Surrogate-model predictions

compound & method & remark & work of separation [J/m²] \\
\hline
V3B2(201) deposited on Ge3N4(10-10) & estimated r2SCAN+rVV10 & this method failed a lab check: work of separation & 2.98 \\
bcc W(100) deposited on PbF4(001) & estimated r2SCAN+rVV10 & this method failed a lab check: work of separation & 6.3 \\
Ag2BaSnSe4(001) deposited on Zn3Mo2O9(001) & estimated r2SCAN+rVV10 & - & 1.12 \\
Fm-3m ZrB12(111) on P63/mmc V2AlC(0001) & estimated r2SCAN+rVV10 & - & 7.87 \\
P4/mmm MnPt(001) on Fd-3m ZrW2(100) & estimated r2SCAN+rVV10 & - & 4.9 \\
Pd2B(010) deposited on LaPt2(110) & estimated r2SCAN+rVV10 & - & 3.2 \\
TiN(100) deposited on Ag2F(10-10) & estimated r2SCAN+rVV10 & - & 1.96 \\
Si-terminated CoSi(111) covered by Rh(001) & estimated r2SCAN+rVV10 & this method has passed no lab check, and failed one on pairs that react & 4.78 \\
CoSn2(110) deposited on CuGaS2(103) & estimated r2SCAN+rVV10 & this method failed a lab check: work of separation & 1.21 \\
AlB2-type YSi2(10-10) deposited on AlSb(100) & estimated r2SCAN+rVV10 & this method failed a lab check: work of separation & 1.05 \\
TiC(001) covered by Os(0001) & estimated r2SCAN+rVV10 & this method has passed no lab check, and failed one on pairs that react & 3.7 \\
Pm-3m HoTl(111) on P63/mmc K3Sb(0001) & estimated r2SCAN+rVV10 & this method failed a lab check: work of separation & 0.77 \\
BaZrO3(110) deposited on InTaO4(110) & estimated r2SCAN+rVV10 & - & 1.94 \\
Hf5Si3(10-10) deposited on Y2O3(110) & estimated r2SCAN+rVV10 & this method failed a lab check: work of separation & 2.1 \\
Ag2ZnSnS4(001) deposited on Cs2HgO2(001) & estimated r2SCAN+rVV10 & - & 0.48 \\
TiB2(10-12) deposited on CsH(100) & estimated r2SCAN+rVV10 & this method failed a lab check: work of separation & 1.34 \\
MoP(10-11) deposited on WSi2(101) & estimated r2SCAN+rVV10 & - & 3.84 \\
Fd-3m PrPt2(110) on P6/mmm NbB2(0001) & estimated r2SCAN+rVV10 & - & 4.26 \\
Fm-3m Al(100) on C2/m TaAs2(10-1) & estimated r2SCAN+rVV10 & - & 1.47 \\
TmIn3(110) deposited on HfMo2(111) & estimated r2SCAN+rVV10 & - & 3.49 \\
NiS(11-20) deposited on LaOBr(001) & estimated r2SCAN+rVV10 & this method failed a lab check: work of separation & 0.26 \\
BaHI(001) deposited on ε-GaSe(0001) & estimated r2SCAN+rVV10 & - & 0.16 \\
NaBr(100) deposited on SrSnO3(010) & estimated r2SCAN+rVV10 & - & 1.13 \\
Rb2P3(111) deposited on cubic ZrO2(111) & estimated r2SCAN+rVV10 & - & 0.57 \\
Pm-3m CoAl(110) on Pnma Co2Si(100) & estimated r2SCAN+rVV10 & - & 4.12 \\
P63/mmc TiSe(10-10) on I-42d MgSiAs2(110) & estimated r2SCAN+rVV10 & this method failed a lab check: work of separation & 0.71 \\
P6/mmm ZrB2(11-20) on Fm-3m Pt(111) & estimated r2SCAN+rVV10 & - & 5.25 \\
P-3m1 Hf2N2S(0001) on Fm-3m Cs2PtCl6(111) & estimated r2SCAN+rVV10 & - & 0.44 \\
TiN(100) deposited on CaCl2(100) & estimated r2SCAN+rVV10 & this method failed a lab check: work of separation & 0.32 \\
LaGa2(10-12) deposited on KNdS2(10-14) & estimated r2SCAN+rVV10 & this method failed a lab check: work of separation & 1.13 \\
P63mc InN(0001)B on R-3m BaNiF6(11-20) & estimated r2SCAN+rVV10 & - & 1.68 \\
TaN(10-11) [P-62m] deposited on NiSb2(010) & estimated r2SCAN+rVV10 & - & 1.75 \\